compound, symmetry, functional, result
PdCoV2, Pmm2, ML-r²SCAN, single-crystal elastic constant C44 81.9 GPa
SnY6Se2Te3, C2/m, ML-r²SCAN, reflectivity at 633 nm 28.4 %